Estimates, from a fitted model

# ML-estimated Debye temperature θ_D [K]; ML-estimated heat conductivity [W/(m K)]; ML-estimated hardness H [HV]; ML-estimated CTE [10⁻⁶ K⁻¹]
LaSi3 is 410, 18.6, 516, 12.5
V₀.₀₄Ti₂.₉₆O₅ is 640, 3.27, 1071, 10.6
YNi₂Pb₀.₆Ru₀.₄ is 260, 10.4, 511, 13.1
KIn3 is 170, 4.81, 120, 28.1
Co2CS is 450, 7.5, 732, 11.0
K₂Nb₃As₃ is 240, 7.9, 371, 17.9
TeC₀.₉₄N₀.₀₆ is 170, 3.24, 230, 18.2
Pr₂Tc₂O₇ is 450, 3.38, 1082, 8.7
Er₂IrGa₈ is 290, 25.9, 313, 14.5
PrHfTe₃ is 190, 2.97, 238, 13.7
Ta2GeO6 is 400, 2.68, 825, 5.2
LaO (Fm3̄m) is 350, 42.5, 512, 11.1
Re₁₇Si₂Sn₄ (P2₁/m) is 260, 9.4, 941, 7.1
ZnSiSb₂ is 280, 12.8, 566, 6.6
ErAl₈Cu₄ is 460, 34.4, 797, 15.3
ReSi₃W₄ (I4/mcm) is 370, 12.0, 1397, 7.5